ML estimates for known or invented materials (not calculations)

| crystal | space group | system | method | remark | result |
|---|---|---|---|---|---|
| Cs2SiCl6 | Fm-3m, No. 225 | - | ML-r²SCAN+rVV10 | - | predicted electronic band gap 3.70 eV |
| β-Al0.75In0.25GaO3/β-Al0.5Ga1.5O3 heterojunction (substrate: β-Al0.5Ga1.5O3(010)) | - | - | an ML model of a dielectric-dependent hybrid with spin–orbit coupling | this method failed a lab check | ΔE_v (β-Al0.75In0.25GaO3 relative to β-Al0.5Ga1.5O3) -0.03 eV |
| amorphous As55Al45 oxynitride with 22% N | - | - | an ML model of a learned potential | - | density 3.66 g cm⁻³ |
| amorphous SiO2/HfO2 with an oxide layer of 75% Eu and 25% Nb | - | - | ML-r2SCAN meta-GGA | a learned potential made the glass; this method failed a lab check; the HfO2 is largely crystalline | ΔV_th -0.315 V |
| Ge/Si0.28125Ge0.625Sn0.09375 on Si0.21875Ge0.78125(110) | - | - | ML-HSE06 with spin–orbit coupling | this method failed a lab check | ΔE_v (Ge relative to Si0.28125Ge0.625Sn0.09375) 0.06 eV |
| Hf3Rh5/SiGe (110) contact | - | - | ML-r²SCAN with HSE06 band edges | this method failed a lab check | n-type barrier height 0.70 eV |
| Pd6Au5Sb | Immm, No. 71 | (010) surface | ML-r2SCAN meta-GGA | - | E_vac − E_F 5.03 eV |
| Pr2Hf2N3 | C2/m, No. 12 | neutral N vacancy (V_N), N-rich | ML-r2SCAN meta-GGA | - | E_form 4.22 eV |